A fitted model's guesses for known or invented materials:

When Ge dissolved in Cu at 800 K is calculated with ML-r²SCAN, the free energy of segregation to grain boundaries is -0.38 eV.
When V in Co at 600 K is calculated with ML-r²SCAN, the free energy of segregation to grain boundaries is -0.18 eV.
When Mg dissolved in Ru at 500 K is calculated with ML-r²SCAN, the free energy of segregation to grain boundaries is -0.59 eV.
When Ge dissolved in Cu at 900 K is calculated with ML-r²SCAN, the free energy of segregation to grain boundaries is -0.37 eV.
We ran ML-r²SCAN on H in Ag at 500 K and found that its free energy of segregation to grain boundaries is 0.00 eV.
When P dissolved in Cu at 900 K is calculated with ML-r²SCAN, the free energy of segregation to grain boundaries is -0.83 eV.
When La in Pt at 550 K is calculated with ML-r²SCAN, the free energy of segregation to grain boundaries is -1.41 eV.
When Nb dissolved in Pd at 550 K is calculated with ML-r²SCAN, the free energy of segregation to grain boundaries is -0.09 eV.